Machine-learning estimates for possibly hypothetical materials:

ML-r2SCAN+rVV10 run on C8H4N8 [P21] finished: C13 = 10 GPa
ML-r2SCAN+rVV10 run on Zn3O2(CO3) [P21] finished: C13 = 84 GPa
ML-r2SCAN run on Y2HfZr3Ir6 [P4/mmm] finished: C13 = 149 GPa
ML-r2SCAN run on BaCrMoTe4 [P1] finished: C13 = 23 GPa
ML-r2SCAN run on NdTiTaIr2 [I-4m2] finished: C13 = 126 GPa
ML-r2SCAN run on Au3S4 [C2/m] finished: C13 = 25 GPa
ML-r2SCAN+U run on YAl4V3As2O16 [Pmna] finished: C13 = 99 GPa
ML-r2SCAN+U run on Mg3MnFe4Mo4O16 [C2/m] finished: C13 = 128 GPa
ML-r2SCAN run on NdPdSb [P63/mmc] finished: C13 = 58 GPa
ML-r2SCAN run on SnFGe2Sb2 [P4mm] finished: C13 = 24 GPa
ML-r2SCAN run on B2Fe3Ir [R-3m] finished: C13 = 178 GPa
ML-r2SCAN run on V2Au3Ga [Cmmm] finished: C13 = 119 GPa
ML-r2SCAN run on Hf3Mg3IrGe2 [P-62m] finished: C13 = 85 GPa
ML-r2SCAN run on Sr2RuFe [P4/mmm] finished: C13 = 16 GPa
ML-r2SCAN run on ZnMo8W3 [P3m1] finished: C13 = 178 GPa
ML-r2SCAN+U run on HfMnSn(PO4)3 [Cc] finished: C13 = 95 GPa
ML-r2SCAN run on La3Rh2IrGa3 [P-62m] finished: C13 = 82 GPa
ML-r2SCAN run on TbVGe [Pnma] finished: C13 = 49 GPa
ML-r2SCAN run on PaPdGa5 [R-3m] finished: C13 = 68 GPa
ML-r2SCAN+rVV10 run on AgSbSSe4 [Imma] finished: C13 = 42 GPa
ML-r2SCAN run on Zr4Sc4Bi4NO [P-6m2] finished: C13 = 63 GPa
ML-r2SCAN+rVV10 run on Au3(CO3)2 [P-1] finished: C13 = 30 GPa
ML-r2SCAN run on La3MgPt2 [P4/mmm] finished: C13 = 45 GPa
ML-r2SCAN+rVV10 run on NbAlSb [P4/nmm] finished: C13 = 65 GPa